# Predictions of a model fitted to DFT for known or invented materials

Within ML-DFT-r2SCAN, Mg11V2CuPdRh4 (space group P3m1) is found to have a plasma frequency of 2.70 eV.

The V_Ge defect in CuGaGeS₄ (space group I4̄, No. 82) (defect formation energy minimized over growth conditions) was studied in ML-r²SCAN with HSE06 band edges (remark: further charges may be stable), where its formation energy with Fermi level in mid gap equals 2.01 eV.

Within ML-BEEF-vdW, on RPBE's structures, a TiMo₃(112) slab (space group I4/mmm, No. 139) is found to have an adsorption energy of H by BEEF-vdW of -0.77 eV.

the interface between a-TaYO₄ and GaAs was studied in ML-r²SCAN with hybrid band edges, after melting in r²SCAN (remark: this method failed a lab check), where its electron barrier equals 1.66 eV.

Within ML-RPBE, a Tc₃Zn₄Ir₂Pt₆(211) slab (space group Fmm2, No. 42) is found to have an adsorption energy of O by RPBE of -0.31 eV.

The Fe–Mn antisite pair in Mn₅FeSn₂ (space group P3̄m1, No. 164) (charge: 0) was studied in ML-DFT-r2SCAN, where its energy to exchange two nearby atoms equals 0.02 eV.

Within ML-r²SCAN+rVV10, Pt(001) on B-ended AlB2(10−14) (aluminium diboride structure) (remark: this method failed a lab check) is found to have a work of separation of 4.50 J/m².

Within ML-DFT-r2SCAN, HfFe₂SiC (space group Cmcm, No. 63) is found to have a formation energy of -0.43 eV/atom.

Within ML-DFT-r2SCAN, an Al₂Hg₄PtPb₉Au₂(101̄) slab (space group P2₁, No. 4) is found to have a surface energy of 0.37 J/m2.

Within ML-DFT-r2SCAN, Li4OI2 (space group I4/mmm) is found to have a mean electron effective mass of 0.42 m_e.

Within ML-DFT-r2SCAN, glassy Si₂₈.₄Al₄.₃Zr₃.₂O₅₂.₅N₁₁.₅ (remark: a learned potential made the glass) is found to have a static dielectric constant of 5.84.

CuZn(110)/rutile-structured GeO₂(110) was studied in ML-r²SCAN+rVV10 with HSE06 band edges, where its electron barrier equals 0.63 eV.

Ga(NH₃)₂Cl₃ (space group C2/m, No. 12) was studied in ML-r²SCAN+rVV10, where its hole mass equals 2.59 m_e.

a Ta₅B₆ contact to AlGaN₂(0001̄) was studied in ML-r²SCAN with HSE06 band edges (remark: this method failed a lab check), where its electron barrier equals 1.47 eV.

Na2HgGeSe4 (space group I4/mcm) was studied in ML-r²SCAN+rVV10, where its hole mass equals 0.98 m_e.

Within ML-DFT-r2SCAN, Y and Te on each other's sites in SrYNiTe3 (space group C2/m) (charge: 0) is found to have an energy to exchange two nearby atoms of 5.46 eV.

A dilute Ga impurity in elemental bismuth (Bi) (space group R3̄m, No. 166) was studied in ML-r²SCAN+rVV10, where its heat of solution from its element equals 0.59 eV.

Ti₄FeMnInAl (space group R3m, No. 160) was studied in ML-DFT-r2SCAN, where its formation energy equals -0.24 eV/atom.

Within ML-r²SCAN with HSE06 band edges, Yb3Ge5 on AlSb(001) (remark: this method failed a lab check) is found to have an electron barrier of 0.67 eV.

Within ML-r²SCAN+U, SrLa₂CoO₆ (space group Cmc2₁, No. 36) is found to have a shear modulus of 41.1 GPa.

amorphous In91Al5Y4 oxynitride with 74% N was studied in ML-DFT-r2SCAN (remark: a learned potential made the glass), where its static dielectric constant equals 19.1.

Within ML-r²SCAN+rVV10 with HSE06 band edges, Pnma Ca2Si(011) on R-3c Ba3W2O9(01-12) is found to have a valence offset (film less substrate) of 4.53 eV.

Rb3NaCa2Sn2 (space group Pmmn) was studied in ML-DFT-r2SCAN, where its bulk modulus equals 14.1 GPa.

Within ML-HSE06 + SOC, the interface of MgₓZn₁₋ₓO (x = 0.375) with In₀.₁₈₇₅Al₀.₅₆₂₅Ga₀.₂₅N on GaN(0001) (remark: this method failed a lab check) is found to have a hole barrier from the first layer into the second of -0.08 eV.